# Surrogate-model predictions for known or invented materials (not calculations)

Formula, Space group, Theory, E [GPa]
Fe17La8Ta7, I4mm, ML-r2SCAN meta-GGA, 91
PdTe2Ti, P-3m1, ML-r2SCAN+rVV10, 85
GeLi2S4Te, Pmn21, ML-r2SCAN meta-GGA, 40
Co6GeSn3Yb, P-6m2, ML-r2SCAN meta-GGA, 132
GdAu2Si2, I4/mmm, ML-r2SCAN meta-GGA, 136
O6PtUZn, P-31c, ML-r2SCAN meta-GGA, 132
Sb5Se3V6, P-6m2, ML-r2SCAN+rVV10, 115
CsSb2Se4, P-1, ML-r2SCAN+rVV10, 27
KBa2YTe, P4/nmm, ML-r2SCAN+rVV10, 19
Au15Co14Mg5Sc4, I4mm, ML-r2SCAN meta-GGA, 130
Ge2MoN4, P63/mmc, ML-r2SCAN+rVV10, 172
Ge4Te3SeBr8, R3, ML-r2SCAN meta-GGA, 11